Q: What does ML-DFT-r2SCAN give for a dilute Rh solute in Cr (Im-3m)?
A: The E_sol relative to the pure solute element is 0.19 eV.

Q: What does ML-r2SCAN+rVV10 give for a dilute Sc solute in Bi (R-3m)?
A: The E_sol relative to the pure solute element is -0.10 eV.

Q: What does ML-DFT-r2SCAN give for a dilute solid solution of oxygen in hexagonal Re (P6_3/mmc)?
A: The E_sol relative to the pure solute element is 0.41 eV.

Q: What does ML-DFT-r2SCAN give for a dilute solid solution of tantalum in tetragonal Pd (I4_1/amd)?
A: The E_sol relative to the pure solute element is -2.94 eV.

Q: What does ML-r2SCAN+rVV10 give for a dilute solid solution of gold in rhombohedral Tl (R-3m)?
A: The E_sol relative to the pure solute element is 0.26 eV.

Q: What does ML-DFT-r2SCAN give for a dilute Ru solute in Mn (I-43m)?
A: The E_sol relative to the pure solute element is -0.70 eV.

Task: estimate the ML-r2SCAN+rVV10 result for a dilute Cu solute in Sb (R-3m).
Answer: E_sol relative to the pure solute element 1.14 eV

Task: estimate the ML-DFT-r2SCAN result for a dilute solid solution of nickel in cubic Au (Fm-3m).
Answer: E_sol relative to the pure solute element 0.54 eV

Task: estimate the ML-r2SCAN+rVV10 result for a dilute Ru solute in C (R-3m).
Answer: E_sol relative to the pure solute element 4.97 eV

Task: estimate the ML-DFT-r2SCAN result for a dilute solid solution of platinum in cubic Ir (Fm-3m).
Answer: E_sol relative to the pure solute element 0.26 eV

Q: What does ML-r2SCAN+rVV10 give for a dilute solid solution of tin in rhombohedral As (R-3m)?
A: The E_sol relative to the pure solute element is 0.26 eV.

Q: What does ML-DFT-r2SCAN give for a dilute solid solution of tungsten in hexagonal Ru (P6_3/mmc)?
A: The E_sol relative to the pure solute element is -0.19 eV.

Task: estimate the ML-DFT-r2SCAN result for a dilute solid solution of aluminum in cubic Co (P4_132).
Answer: E_sol relative to the pure solute element -0.90 eV

Task: estimate the ML-DFT-r2SCAN result for a dilute solid solution of chromium in bcc Ta.
Answer: E_sol relative to the pure solute element 0.47 eV

Task: estimate the ML-DFT-r2SCAN result for a dilute solid solution of nickel in beta-Hf.
Answer: E_sol relative to the pure solute element 0.43 eV

Q: What does ML-r2SCAN+rVV10 give for a dilute In solute in P (Cmce)?
A: The E_sol relative to the pure solute element is 0.92 eV.

Task: estimate the ML-DFT-r2SCAN result for a dilute solid solution of germanium in fcc Mg.
Answer: E_sol relative to the pure solute element -0.26 eV

Task: estimate the ML-DFT-r2SCAN result for a dilute solid solution of gold in bcc W.
Answer: E_sol relative to the pure solute element 2.01 eV

Q: What does ML-DFT-r2SCAN give for a dilute solid solution of strontium in bcc V?
A: The E_sol relative to the pure solute element is 4.61 eV.

Task: estimate the ML-DFT-r2SCAN result for a dilute Sb solute in Cu (Fm-3m).
Answer: E_sol relative to the pure solute element 0.85 eV

Task: estimate the ML-DFT-r2SCAN result for a dilute solid solution of platinum in cubic Ba (Im-3m).
Answer: E_sol relative to the pure solute element -1.10 eV